| Crystal | Symmetry | Functional | Stiffness matrix element C12 [GPa] |
|---|---|---|---|
| Ba2NiZn3Ge4 | P-4m2 | ML-r²SCAN | 42 |
| TaVC2B4 | No. 38 | ML-r²SCAN | 155 |
| Sc5Pb6 | Cmmm | ML-r²SCAN | 45 |
| La4Pd10In21 intermetallic | No. 12 | ML-r²SCAN | 63 |
| lanthanum aluminum telluride La5AlTe4 | No. 87 | ML-r2SCAN+rVV10 | 28 |
| Y3Nb2Ni intermetallic | No. 123 | ML-r²SCAN | 54 |
| Dy4Ni3Sn2Pd3 intermetallic | No. 187 | ML-r²SCAN | 91 |
| lanthanum palladium bismuth phosphide LaPd2BiP | No. 129 | ML-r²SCAN | 83 |